Learned estimates of DFT results for possibly hypothetical materials (not calculations):

At the ML-r2SCAN+rVV10 level, cubic gallium arsenide (111)B covered by cubic AuZn(111) (remark: this method failed a lab check) shows an ideal work of separation (W_sep) of 1.75 J m-2.
According to ML-HSE06 hybrid DFT, K6ICl5 (space group #12) has an estimated band gap of 5.68 eV.
According to ML-r2SCAN+rVV10, amorphous Ta47Zr30Nb23 oxide (remark: a learned potential made the glass) has a Young's modulus (Y) of 96 GPa.
According to ML-r2SCAN+rVV10 with HSE06 band edges, a film of rock-salt neodymium monosulfide (100) on orthorhombic GeAsSe(001) (remark: this method failed a lab check; 4f levels left out) has an n-type Schottky barrier height of 0.79 eV.
At the ML-HSE06 hybrid DFT level, Sr4H6ICl (space group Imm2) shows an ε_inf of 3.68.
At the ML-r2SCAN with HSE06 band edges level, Zn on Ga's site in Ga4B6O15 (space group R3) (in the growth that favours it most) (remark: further charges may be stable) shows an energy of defect formation with the Fermi level at the gap centre of 0.37 eV.
At the ML-r2SCAN+rVV10 level, bilayer Zr5As2Se4 (remark: this method failed a lab check) shows a work of adhesion (Wad) of 0.382 J m-2.
At the ML-r2SCAN with HSE06's shift level, melt-quenched amorphous Sb13Te60Ti27 (remark: a learned potential made the glass; this method failed a lab check) shows an estimated Tauc bandgap Eg of 1.07 eV.
According to ML-r2SCAN on a learned potential's paths, Ir migration by the vacancy mechanism in Ir2In3 (space group I4/mmm) (path: the easiest) has a migration energy of 2.03 eV.
At the ML-r2SCAN meta-GGA level, MnGe4S5 (space group #79) shows a hole effective mass mp* of 0.45 m0.
According to ML-G0W0 with spin-orbit coupling, Nb3Se6N4 (space group C2) has an estimated band gap of 0.98 eV.
At the ML-r2SCAN meta-GGA level, Ba4ZnO5 (space group #44) shows an incompressibility of 73 GPa.
At the ML-HSE06+SOC level, GaAs/Zn0.0625Cd0.375Mg0.5625S on GaAs(110) (remark: this method failed a lab check) shows a ΔEc (second layer relative to the first layer) of 0.00 eV.
According to ML-r2SCAN meta-GGA, a neutral Ge vacancy defect in Mg2IrGe2 (space group #12) (Ge-rich) has an E_f of 1.44 eV.
According to ML-r2SCAN meta-GGA, BaPt3Zn2 (space group #191) has a bare plasma frequency ωpl of 4.95 eV.
According to ML-r2SCAN meta-GGA, a-ZrO2 with an Os3Ru overlayer (remark: a learned potential made the glass; this method failed a lab check) has an effective work function of 4.49 eV.